ML estimates (not first-principles results).

We ran ML-DFT-HSE06 on rhombohedral B4GdO12Y3 (R32, #155) and found that its estimated band gap is 6.62 eV. We ran ML-DFT-HSE06 on monoclinic Be3K4O5 (C2/c, #15) and found that its estimated band gap is 4.89 eV. We ran ML-DFT-HSE06 on orthorhombic B3OsTe3W3Zr7 (Pnma, #62) and found that its estimated band gap is 0.00 eV. When orthorhombic Mg2O6V2Zr (Pnma, #62) is calculated with ML-DFT-HSE06, the estimated band gap is 2.78 eV. When monoclinic Ga2O9Pd3 (C2/m, #12) is calculated with ML-DFT-HSE06, the estimated band gap is 2.74 eV. We ran ML-DFT-HSE06 on triclinic C18H10N2O (P-1, #2) and found that its estimated band gap is 2.28 eV. We ran ML-DFT-HSE06 on tetragonal CaMn4S5 (I4/mmm, #139) and found that its estimated band gap is 2.78 eV. When KTaF6 (Fm-3m) is calculated with ML-DFT-HSE06, the estimated band gap is 8.92 eV.